# Neural-network predictions for known or invented materials

| Compound | Symmetry | Method | Valence band maximum below the vacuum level [eV] |
|---|---|---|---|
| Li2Si13C13(11-20) surface | R3m | ML-r²SCAN | 5.0 |